Surrogate-model predictions

Q: What does ML-r2SCAN+rVV10 give for I4/mmm TiH2(112) on I4/mmm Ca4As2O(001) (remark: this method failed a lab check: work of separation)?
A: The interface separation energy is 1.54 J/m2.

Task: estimate the ML-r2SCAN+rVV10 result for HfC (100) [Fm-3m] covered by PtSe2 (0001) [P-3m1].
Answer: interface separation energy 0.88 J/m2

Q: What does ML-r2SCAN+rVV10 give for P4/nmm SnO(001) on C2/m Sc2Si2O7(110)?
A: The interface separation energy is 0.37 J/m2.

Task: estimate the ML-r2SCAN+rVV10 result for RuAl2 (001) [Fddd] covered by Sc5Si3 (0001) [P63/mcm] (remark: this method failed a lab check: work of separation).
Answer: interface separation energy 2.78 J/m2

Task: estimate the ML-r2SCAN+rVV10 result for RbN3 (112) [I4/mcm] covered by Nb5Se4 (100) [I4/m] (remark: this method failed a lab check: work of separation).
Answer: interface separation energy 0.29 J/m2

Task: estimate the ML-r2SCAN+rVV10 result for TiB2 (10-11) [P6/mmm] covered by Ni3Sn4 (20-1) [C2/m].
Answer: interface separation energy 2.68 J/m2

Q: What does ML-r2SCAN+rVV10 give for V3Sb (100) [Pm-3n] covered by NiGe (001) [Pnma]?
A: The interface separation energy is 3.18 J/m2.

Task: estimate the ML-r2SCAN+rVV10 result for Mo5Si3 (110) [I4/mcm] covered by PdCoO2 (01-15) [R-3m].
Answer: interface separation energy 3.49 J/m2

Task: estimate the ML-r2SCAN+rVV10 result for Rb2PtS2 (011) [Immm] covered by ZnS (10-10) [P63mc] [4H polytype].
Answer: interface separation energy 0.63 J/m2

Task: estimate the ML-r2SCAN+rVV10 result for P63/mmc Re(10-11) on Fm-3m Al(110).
Answer: interface separation energy 4.23 J/m2

Q: What does ML-r2SCAN+rVV10 give for the Ca (111)/CoSi (001) interface (remark: this method has passed no lab check, and failed one on pairs that react)?
A: The work of interfacial separation per unit area is 2.57 J/m2.

Q: What does ML-r2SCAN+rVV10 give for SiO2 (10-10) [P3221] covered by NdHg (110) [Pm-3m] (remark: this method failed a lab check: work of separation)?
A: The interface separation energy is 2.84 J/m2.